# Neural-network predictions for real and hypothetical materials (not simulated directly)

Fe$_{6}$Mn$_{39}$LaNaTe (P6/mmm, No. 191) was studied in ML-r2SCAN, where its predicted VBM–CBM gap equals 0.00 eV. Within ML-r2SCAN, Mg$_{2}$Ac$_{2}$SrBaAs$_{2}$O$_{12}$ (P$\bar{1}$, No. 2) is found to have a predicted VBM–CBM gap of 4.00 eV. Fe$_{4}$CrNb$_{2}$Zr (Imm2, No. 44) was studied in ML-r2SCAN, where its predicted VBM–CBM gap equals 0.00 eV. Within ML-r2SCAN, Nb6ReO11 (Pbcn) is found to have a predicted VBM–CBM gap of 0.00 eV.